Machine-learning estimates for known or invented materials

[ML-HSE06 hybrid DFT] amorphous As30Te70 (remark: a learned potential made the glass): predicted gap without tail states = 1.2 eV
[ML-r2SCAN+D3] a-Ge–Sb–Se (13 at.% Ge, 30 at.% Sb and 57 at.% Se) (remark: a learned potential made the glass): predicted gap without tail states = 1.5 eV